Machine-learning estimates for materials that may not exist (not calculations):

ML-r2SCAN run on I impurity in W at T = 750 K finished: Gibbs free energy of grain boundary segregation = -2.34 eV
ML-r2SCAN+U run on orthorhombic CoO4V (space group Cmcm), Co–V antisite pair, charge: 0 finished: site-exchange energy for two neighboring atoms = 2.71 eV
ML-r2SCAN+rVV10 with HSE06 band edges run on rhombohedral NiS8W4 (space group R3m), As at the W position, in the growth that favours it most (remark: further charges may be stable) finished: ΔHf (EF = E_VBM + Eg/2) = 2.36 eV
ML-r2SCAN run on YFeInSi (space group Pmmm) finished: B0 = 83 GPa
ML-r2SCAN run on Hf2Nb2C2Bi (space group P63/mmc) finished: estimated VBM–CBM gap = 0.00 eV
ML-r2SCAN+rVV10 run on monoclinic C12H14Cl2N2Zn (space group C2/c) finished: estimated VBM–CBM gap = 3.69 eV
ML-r2SCAN run on Co14NiPt (space group Amm2), (031) surface finished: E_vac − EF = 4.84 eV
ML-r2SCAN+rVV10 run on amorphous silicon lanthanum oxynitride (Si0.81La0.19O1.096N0.54) (remark: a learned potential made the glass) finished: density = 3.52 g cm⁻³
ML-r2SCAN with HSE06 band edges run on LaSn3 on α-Ga2O3(0001) (remark: this method failed a lab check) finished: ΦBn = 0.68 eV
ML-PBEsol + SOC run on orthorhombic Al4Ge4LaYb (space group Pmm2) finished: electrical resistivity at 300 K = 43.5 μΩ·cm
ML-r2SCAN run on SnCl4·3H2O (space group P21/c), (11-2) surface finished: ionization potential = 7.75 eV
ML-r2SCAN+rVV10 run on Al (110)/single-layer PtSe2 junction finished: work of separation without relaxation = 0.85 J/m^2
ML-LDA run on trigonal CHf3P2 (space group P-3m1), (0001) facet finished: surface energy σ = 2.35 J/m^2
ML-r2SCAN+rVV10 with HSE06 band edges run on Fm-3m Pd(111) on Fm-3m MnO(100) (remark: this method failed a lab check) finished: ΦBn = 1.64 eV
ML-r2SCAN run on tetragonal Au2Pa2Sn (space group P4/mbm) finished: estimated VBM–CBM gap = 0.00 eV
ML-r2SCAN with HSE06 band edges run on Zr3In on an AlN (10-10) substrate (remark: this method failed a lab check) finished: ΦBn = 2.30 eV